Estimated by a model fitted to DFT

{"compound": "Fd-3m NdPt2(110) on P6/mmm LaCu2(10-11)", "method": "surrogate r²SCAN+rVV10", "work of separation [J/m²]": 2.84}
{"compound": "orthorhombic AuSn4(001)/hexagonal NbN(10-10) interface", "method": "surrogate r²SCAN+rVV10", "work of separation [J/m²]": 0.9}
{"compound": "tetragonal InBi(001)/cubic NdSe(100) interface", "method": "surrogate r²SCAN+rVV10", "work of separation [J/m²]": 0.74}
{"compound": "Fm-3m Ir(111) on P212121 Ag2GeO3(001)", "method": "surrogate r²SCAN+rVV10", "remark": "this method failed a lab check: work of separation", "work of separation [J/m²]": 2.34}
{"compound": "hexagonal TaSi2(10-10)/orthorhombic LiC(101) interface", "method": "surrogate r²SCAN+rVV10", "remark": "this method failed a lab check: work of separation", "work of separation [J/m²]": 1.43}
{"compound": "Ce(001) on TiO2(101) (anatase structure)", "method": "surrogate r²SCAN+rVV10", "remark": "this method failed a lab check: a work of adhesion's change between two substrates", "work of separation [J/m²]": 2.36}
{"compound": "Pm-3m BaMoO3(110) on Fd-3m NdPt2(100)", "method": "surrogate r²SCAN+rVV10", "work of separation [J/m²]": 2.06}
{"compound": "rutile-type RuO2(100)/tetragonal Ba2SnO4(001) interface", "method": "surrogate r²SCAN+rVV10", "remark": "this method failed a lab check: work of separation", "work of separation [J/m²]": 0.55}
{"compound": "P-421c Pd4Se(001) on Im-3m V(110)", "method": "surrogate r²SCAN+rVV10", "work of separation [J/m²]": 4.93}
{"compound": "hexagonal ZrNi3(10-10)/cubic ScAl3(111) interface", "method": "surrogate r²SCAN+rVV10", "work of separation [J/m²]": 3.98}
{"compound": "Pm-3m PrCd(100) on Fm-3m SrTe(100)", "method": "surrogate r²SCAN+rVV10", "remark": "this method failed a lab check: work of separation", "work of separation [J/m²]": 0.65}
{"compound": "orthorhombic perovskite NaMgF3(010)/rhombohedral SmSI(0001) interface", "method": "surrogate r²SCAN+rVV10", "work of separation [J/m²]": 0.24}
{"compound": "monoclinic Ir4Si5(001)/orthorhombic MgTe2O5(010) interface", "method": "surrogate r²SCAN+rVV10", "remark": "this method failed a lab check: work of separation", "work of separation [J/m²]": 2.05}
{"compound": "hexagonal LaGa2(10-12)/cubic LaRu2(100) interface", "method": "surrogate r²SCAN+rVV10", "work of separation [J/m²]": 2.61}
{"compound": "Fd-3m YIr2(111) on Fm-3m Ag(111)", "method": "surrogate r²SCAN+rVV10", "work of separation [J/m²]": 2.53}
{"compound": "Pm-3n Mo3Ge(111) on Fm-3m Co2FeAl(111)", "method": "surrogate r²SCAN+rVV10", "work of separation [J/m²]": 5.33}
{"compound": "bcc Cr(110)/tetragonal GeO2(110) interface", "method": "surrogate r²SCAN+rVV10", "remark": "this method failed a lab check: work of separation", "work of separation [J/m²]": 2.54}
{"compound": "hexagonal PtSn(10-11)/orthorhombic PtO2(110) interface", "method": "surrogate r²SCAN+rVV10", "remark": "this method failed a lab check: work of separation", "work of separation [J/m²]": 2.61}
{"compound": "face-centered cubic Rh(100)/orthorhombic Ba2PdF6(100) interface", "method": "surrogate r²SCAN+rVV10", "remark": "this method failed a lab check: work of separation", "work of separation [J/m²]": 0.95}
{"compound": "tetragonal Cu2ZnGeS4(001)/hexagonal MoS2(0001) interface", "method": "surrogate r²SCAN+rVV10", "work of separation [J/m²]": 0.38}
{"compound": "Ca(001) bonded to LaInO3(001)", "method": "surrogate r²SCAN+rVV10", "remark": "this method failed a lab check: a work of adhesion's change between two substrates", "work of separation [J/m²]": 2.4}
{"compound": "cubic Co2MnSi(111)/cubic PrB6(111) interface", "method": "surrogate r²SCAN+rVV10", "work of separation [J/m²]": 3.07}
{"compound": "rhombohedral Al4C3(0001)/cubic RuTe2(111) interface", "method": "surrogate r²SCAN+rVV10", "work of separation [J/m²]": 0.57}
{"compound": "orthorhombic V3B4(001)/tetragonal TaRu(101) interface", "method": "surrogate r²SCAN+rVV10", "work of separation [J/m²]": 5.19}